Surrogate-model predictions

| compound | theory | remark | separation work [J/m²] |
|---|---|---|---|
| WC(11-20)/Hf(10-10) stack | ML-r2SCAN+rVV10 | - | 6 |
| P21/c Co2Al9(011) on R-3m MgCN2(01-12) | ML-r2SCAN+rVV10 | this method failed a lab check: work of separation | 0.8 |